Surrogate-model predictions

With estimated HSE06, we obtain for a sulfur-on-carbon substitution paired with a nickel-on-carbon substitution in 4H-silicon carbide (P6<sub>3</sub>mc) a binding energy of the complex (positive means attraction) for Ni<sub>C</sub><sup>1+</sup> + S<sub>C</sub><sup>2+</sup> ⇌ (Ni<sub>C</sub>-S<sub>C</sub>)<sup>3+</sup> of -0.59 eV.
Calculations on V<sub>O</sub>-mediated Te<sub>O</sub> diffusion in lithium tantalate (R3c) (rhombohedral, neutral) with estimated r²SCAN yield a migration barrier of 3.68 eV.
With ML-estimated HSE06, we obtain for an interstitial manganese atom paired with an interstitial chromium atom in monoclinic hafnia (P2<sub>1</sub>/c) (remark: shallow levels aren't counted) a trap level E<sub>t</sub> − E<sub>v</sub> (4+/3+) of 2.06 eV.
With ML-estimated r²SCAN, we obtain for nickel hopping between interstitial positions in ordered Si<sub>0.5</sub>Ge<sub>0.5</sub> (F-43m) (ordered zinc-blende, +1 charge state) a migration barrier of 0.32 eV.